Machine-learning estimates, not calculations

* silicon (Si), S at a substitutional site complexed with a vanadium interstitial defect: ML-estimated HSE binding energy (positive if they attract) (Fermi level at the conduction band's bottom) 1.65 eV
* zinc-blende silicon carbide, B at the Si position complexed with Ni at the C position: surrogate HSE (remark: shallow levels aren't counted) transition level above valence band (+3/+2) 0.11 eV
* beta-silicon nitride, Be at the Si position complexed with Ca at the Si position: ML-estimated HSE binding energy (positive if they attract) (Be_Si(-1) + Ca_Si(-1) → Be_Si–Ca_Si(-2)) 0.82 eV
* zinc oxide (ZnO), Mg at the Zn position complexed with a Cl interstitial defect: ML-predicted HSE binding energy (positive if they attract) (Fermi level at mid-gap) 0.13 eV
* baddeleyite (zirconia), As at the O position complexed with Se at the O position: estimated HSE binding energy (positive if they attract) (As_O(+1) + Se_O(0) → As_O–Se_O(+1)) 1.17 eV
* 2H-WSe2 (P63/mmc), Sr on W's site next to interstitial F: ML-predicted HSE (remark: shallow levels aren't counted) transition level above valence band (-2/-3) 1.25 eV
* α-Al2O3 (R-3c), Li on Al's site next to Y on Al's site: ML-HSE (remark: shallow levels aren't counted) transition level above valence band (+2/+1) 0.31 eV
* h-boron nitride (P6₃/mmc), O at the N position complexed with a Li interstitial defect: ML-HSE (remark: shallow levels aren't counted) transition level above valence band (0/-1) 5.52 eV
* o-hafnium oxide (Pca2₁), La at the Hf position complexed with a Li interstitial defect: estimated HSE (remark: shallow levels aren't counted) transition level above valence band (-2/-3) 6.03 eV
* alpha-quartz SiO2 (P3221), Nb on Si's site next to Se on O's site: ML-estimated HSE binding energy (positive if they attract) (Nb_Si(+1) + Se_O(0) → Nb_Si–Se_O(+1)) 0.6 eV
* zinc selenide (ZnSe), Se vacancy complexed with a Fe interstitial defect: surrogate HSE binding energy (positive if they attract) (v_Se(+2) + Fe_i(+1) → v_Se–Fe_i(+3)) -0.52 eV
* zinc-blende InP (F-43m), vacancy of In next to interstitial Cl: ML-HSE (remark: shallow levels aren't counted) transition level above valence band (-1/-2) 0.93 eV